germanium disulfide (space group P21/c), substitutional gallium on the germanium site by an ML model of the study of a defect (r2SCAN+rVV10, against HSE06's band edges) (remark: further charges may be stable) -> defect formation enthalpy at mid-gap E_F under the growth conditions most favourable to the defect 0.40 eV
SnClF3(10-1) surface (space group P21) by ML-r2SCAN+rVV10 -> γ_surf 0.21 J m-2
ordered Al0.5Ga0.5Fe2Os (space group Cmm2) by ML-r2SCAN -> ρ(300 K) 48 μΩ cm
CaBe2As2 (space group I41/amd), Be on Ca's site by ML-HSE06 (remark: further charges may be stable) -> (0/1-) defect level above the top of the valence band 1.28 eV
Ti4Co3O10Cl2 (space group P-1) by ML-r2SCAN+U+rVV10 -> estimated band gap 2.48 eV
GaRh3Hf2 (space group P-3m1) by ML-r2SCAN -> estimated band gap 0.00 eV
amorphous Ta66Ti34 oxide by ML-r2SCAN with HSE06's shift (remark: a learned potential made the glass; this method failed a lab check) -> estimated optical gap E_opt from Tauc extrapolation 4.33 eV
NaTaWO6 (space group R3) by ML-r2SCAN+rVV10 -> estimated band gap 3.38 eV
InGeTe3 (space group P4/mmm) by ML-r2SCAN -> estimated band gap 0.00 eV
RbCaRuBr6 (space group Pmmm) by ML-r2SCAN+U+rVV10 -> hole effective mass m_h* 6.1 mₑ
AcLaN2 (space group Pc) by ML-r2SCAN+rVV10 -> formation enthalpy -1.49 eV per atom
YGe (space group Cmcm), Ge_Y + Y_Ge antisite pair, charge: 0 by ML-r2SCAN -> total energy change on exchanging the positions of two nearby atoms 5.47 eV